# Surrogate-model predictions for real and hypothetical materials

Hf$_{2}$GeSb in P4/mmm; ML-DFT-r2SCAN; bare plasma frequency ω$_{pl}$ 4.78 eV